OK so Mo0.7W0.3N0.98 has an ML-estimated elastic constant C11 of 670 gigapascals.